| Formula | Symmetry | System | Functional | Remark | Result |
|---|---|---|---|---|---|
| β-Al0.75Ga1.25O3/β-Al1.25In0.25Ga0.5O3 on β-Al0.5In0.25Ga1.25O3(010) | - | - | an ML model of a dielectric-dependent hybrid with spin–orbit coupling | this method failed a lab check | ΔE_v (β-Al₀.₇₅Ga₁.₂₅O₃ relative to β-Al₁.₂₅In₀.₂₅Ga₀.₅O₃) 0.17 eV |
| hexagonal Rh₄SbTe₃ | P6̄m2, No. 187 | neutral V_Sb center, Sb-rich growth conditions | ML-r2SCAN | - | E_f 2.40 eV |
| Ge₀.₀₃₁₂₅Si₀.₉₆₈₇₅/Ge₀.₀₆₂₅Si₀.₉₃₇₅ heterostructure, (001) orientation, at the in-plane lattice constant of Si₀.₇₅Ge₀.₂₅ | - | - | ML-HSE06 with spin–orbit coupling | this method failed a lab check | ΔE_v (Si₀.₉₆₈₇₅Ge₀.₀₃₁₂₅ relative to Si₀.₉₃₇₅Ge₀.₀₆₂₅) -0.02 eV |
| cubic Ti | P4₁32, No. 213 | Sc at infinite dilution | ML-r2SCAN | - | enthalpy of solution from the pure element 0.50 eV |